Predictions of a model fitted to DFT for materials that may not exist:

Formula  Space group  Theory  Remark  Result
Lu₃ZrO  Pm-3m  ML-r²SCAN  -  LSPR quality factor −ε′/ε″ (λ = 633 nm) 0.19
H₂B₆O₉I₂  Cc  ML-r²SCAN  -  max. thickness-shear k² 3.1 %
K₄LaCe₃S₈  R-3m  ML-r2SCAN+SOC  -  conduction band spin-splitting energy 0.0 meV
K₂NaScI₆  Fm-3m  ML-r2SCAN+rVV10 shifted to the HSE06 gap  -  Abbe number (νd) 13.1
amorphous 95.3TiO₂-4.7Lu₂O₃ (mol%)  -  ML-r2SCAN with HSE06's shift  a learned potential made the glass; this method failed a lab check  refractive index at 633 nm 2.397
La₃Y₉Mg₄Co₂Ni₆  P4/mmm  ML-r²SCAN  -  volume-normalized absorption cross section of a small nanosphere in water (400–700 nm) 19.0 μm²/μm³
Mg3MnCoCuO6  C2  ML-r2SCAN+U  -  Young modulus 218 GPa
HgGa₂SiAs₄  I-42m  ML-r2SCAN and r2SCAN+rVV10  -  electronic polarizability volume 35.2 Å³ per formula unit